Surrogate-model predictions for real and hypothetical materials (not simulated directly):

AuCl (space group P42/ncm, #138) by ML-r2SCAN+rVV10 and r2SCAN → I_IR of the strongest band 35 km/mol
Zr2BS (space group R-3m) by ML-r2SCAN+rVV10 → average volume per atom 16 A^3/atom
YNiAl3 (space group Pnma, #62) by ML-r2SCAN meta-GGA → ρ_0 × λ 19 ×10⁻¹⁶ Ω m²
CaCoSiO4 (space group Pnma, #62) by ML-r2SCAN+U → widest phononic band gap 203 1/cm
Ba2Ca2Au3 (space group R-3m, #166) by ML-r2SCAN meta-GGA → mean imaginary part of the interband dielectric function from 800 to 2500 nm 33
Ba2La2Cu3O10 (space group I4/mmm, #139) by ML-r2SCAN meta-GGA → lowest energy among non-FM spin configurations, referenced to FM -18 meV per magnetic atom
Sr2Mn2OSe2F2 (space group I4/mmm), at 300 K by ML-r2SCAN meta-GGA → median phonon group velocity (heat-carrying modes) 2.3 km/s
LaPdRhSnP (space group P4/nmm, #129) by ML-r2SCAN meta-GGA → √⟨v_F²⟩ 5.2 ×10⁵ m/s
AgKFe2Cl8 (space group C2/m, #12) by ML-r2SCAN+U+rVV10 shifted to the HSE06 gap → refractive index along the c axis at 589 nm 2.0
C2H12Br4HgN6 (space group C2/c, #15) by ML-r2SCAN+rVV10 → predicted band-gap energy (incl. SOC) 3.1 eV
Sr2SiSb4S10 (space group P42/mbc, #135) by ML-r2SCAN+rVV10 and r2SCAN → electron Fröhlich coupling constant 1.6
Lu4Mn7Ge6 (space group Im-3m, #229) by ML-r2SCAN meta-GGA → ΔE_f with SOC -0.5 eV per atom
interface of In0.25Ga0.75As0.1875Sb0.8125 with GaP1−xSbx (x = 0.9375) on a (001) GaAs substrate by ML-HSE06 + spin-orbit coupling → predicted band gap of GaP0.0625Sb0.9375 0.57 eV
CdCl2 (space group R-3m, #166) by ML-r2SCAN+U+rVV10 → average phonon wavenumber 148 1/cm
Mg3Te2I2 (space group P21/m, #11) by ML-r2SCAN+rVV10 → conduction-band density-of-states effective mass 0.6 mₑ
ordered GeTe0.5S2.5 (space group C2/c, #15) by ML-r2SCAN+rVV10 → magnetic moment 0.00 μB per atom
Ni6AgZn5 (space group Immm, #71) by ML-r2SCAN meta-GGA → absorption cross section per unit volume of a small sphere in water from 400 to 700 nm 24 μm²/μm³
Pb2NiF6 (space group R3, #146) by ML-r2SCAN+U and HSE06 → highest longitudinal-optic (LO) polar mode frequency 500 1/cm
Ga3WN5 (space group Cmc21, #36) by ML-r2SCAN meta-GGA → total infrared intensity 10297 km/mol
CaFe2O6 (space group P42/mnm) by ML-r2SCAN+rVV10 → average volume per atom 10 A^3/atom
Ba2SiS4 (space group P21/m) by ML-r2SCAN+rVV10 and r2SCAN → dimensionless Fröhlich hole–phonon coupling constant 4
CsNaKSb (space group R32, #155) by ML-r2SCAN+rVV10 shifted to the HSE06 gap → refractive index along the c axis at 589 nm 3.4
Sc4TeS2 (space group Cmcm, #63) by ML-r2SCAN meta-GGA → bulk modulus (K) 86 GPa
GaSiO3 (space group P-31m) by ML-HSE06 hybrid DFT → birefringence Δn 0.06